Approximate values from a learned model for known or invented materials:

Calculations on the Pm-3n V$_3$Sn(100)/I-42d MgGeP$_2$(110) interface with ML-r²SCAN+rVV10 (remark: this method failed a lab check) yield a work of separation of 2.8 J/m².

With ML-r²SCAN, we obtain for the (112) facet of tetragonal Pd$_5$Si$_3$ in I4/mcm, tetragonal a surface energy of 1.2 J/m².

Calculations on Hf2Au on α-Ga2O3(11-20) with ML-r²SCAN yield an interface energy of -4.8 J/m².

Calculations on Fm-3m Co2FeAl(111) on P63/mmc InGaO3(11-20) with ML-r²SCAN+rVV10 (remark: this method failed a lab check) yield a work of separation of 2.6 J/m².

Calculations on the (001) facet of tetragonal In$_8$IrY$_2$ in P4/mmm, tetragonal with ML-r²SCAN yield a surface energy of 0.9 J/m².

Calculations on orthorhombic ClO$_2$Pa in Cmcm, orthorhombic with ML-r²SCAN+rVV10 yield a hole mass of 1.5 m_e.

Calculations on glassy Si$_{0.593}$B$_{0.222}$N$_{0.185}$:H (19 at.% H, 2.616 g/cm3) with ML-r²SCAN+rVV10 (remark: a learned potential made the glass) yield a Young's modulus of 161 GPa.

Calculations on Li3BaHoO4 in I-4 with ML-r²SCAN yield a mean electron mass of 0.9 electron masses.

With ML-HSE, we obtain for the (001) facet of tetragonal Ca$_2$S$_4$Ti in I4/mmm, tetragonal (from the bulk band edges) an ionization potential of 5.4 eV.

Calculations on tetragonal AlCoO$_4$Sn in P-42m, tetragonal with ML-r²SCAN+rVV10 yield an estimated band gap of 0.4 eV.

Calculations on a copper dopant on an yttrium site in hexagonal N$_3$YZn$_3$ in P6$_3$/mmc, hexagonal with ML-r²SCAN with HSE06 band edges (remark: further charges may be stable) yield a transition level above valence band (+1/0) of 0.3 eV.

With ML-r²SCAN+rVV10, we obtain for tetragonal CuGa$_5$Se$_4$ in I-4, tetragonal an energy of formation of -0.5 eV per atom.

With an ML model of the study of adsorption in HSE06+D4 (starting from r²SCAN's structures), we obtain for the (001) facet of tetragonal PtSi$_3$ in P-4m2, tetragonal an adsorption energy of O by HSE06+D4 of -0.8 eV.

With ML-r²SCAN+rVV10, we obtain for BaSbF5 in P4/nmm a static permittivity of 10.

Calculations on glassy tin-germanium-antimony-tellurium (65 at.% Sn, 14 at.% Ge, 10 at.% Sb and 11 at.% Te) with ML-r²SCAN (remark: a learned potential made the glass) yield a static dielectric constant of 32.

With ML-r²SCAN with HSE06's shift, we obtain for amorphous Hf43Zr31Cr26 oxide (remark: a learned potential made the glass; this method failed a lab check) an estimated Tauc gap of 3.9 eV.